A machine-learned model estimated all of the following values to approximate the stated functional; they are not calculations or measurements. Some random noise has been added.

At the ML-HSE06 level, the interstitial-to-cluster binding energy for a vacancy decorated with one Zn on adjacent substitutional sites in Si after capturing the Cu interstitial (remark: all defects neutral) is 3.27 eV.
Property: neutral complex binding energy; system: the B interstitial immediately neighbouring an extra S atom between lattice sites in silicon; ML-HSE06 value: 2.13 eV.
The entry for the Ru(0001)-on-fluorite-type SrF2(110) interface carrying 0.80 ML of C (remark: not checked against measurements) records the ML-r2SCAN work of separation as 0.0 J/m².
We consider the 1NN complex of the Ti_C substitutional defect with interstitial Mn in C (Fd-3m), for which the ML-HSE06 neutral binding energy (referenced to the two isolated neutral defects, positive if pairing is favoured) is 3.9 eV.
Result for a complex of Re substituting for Ge and the Ga-on-Si substitution at nearest-neighbour separation in SiGe (remark: all defects neutral), ML-HSE06 level, pair binding energy: 0.04 eV.
When Te occupying one Ge site paired with one Hf atom in place of a host Ge atom at nearest-neighbour distance in germanium is treated with ML-HSE06, the neutral complex binding energy is 1.6 eV.
Question: For a complex of a single Bi atom replacing O and a single Re atom replacing Cu at nearest-neighbour separation in Cu2O, what is the pairing energy (isolated neutral defects minus neutral pair, positive if bound) in ML-HSE06? Answer: about 1.1 eV.
What does ML-HSE06 give for the defect binding energy (pair and separate parts all uncharged, positive means bound) of the 1NN complex of a single Ag interstitial with Ru at an interstitial site in germanium? 1.17 eV.
Going by ML-HSE06, the pairing energy (isolated neutral defects minus neutral pair, positive if bound) for an extra vanadium atom between lattice sites and the Co_Ge substitutional defect in adjacent positions in the SiGe (F-43m) lattice should be about 2.0 eV.
If you need the pair binding energy for the S_P substitutional defect directly beside Ti at a site normally held by Ga in GaP (remark: all defects neutral), ML-HSE06 gives 0.56 eV.
With the ML-r2SCAN functional, the dopant segregation energy (positive if the dopant prefers the semiconductor interior to every interface site) for the C-on-Si substitution at an interface site in the amorphous Hf0.5Zr0.5O1.45N0.36/Si(001) stack (remark: an idealized interface; a learned potential made the glass) works out to -1.2 eV.
The predicted segregation energy per atom (most stable interface position minus a position inside the semiconductor) for Sb on the Si sublattice at the SiGe(001) face beneath a layer of Sr5Si3 (remark: an idealized interface), using ML-r2SCAN, is -2.05 eV.
Note that the ML-HSE06 incremental binding energy (separate cluster and interstitial minus the combined complex, all neutral) for the defect in silicon made by adding the S interstitial to the vacancy-centred Zn2V cluster is 5.90 eV.
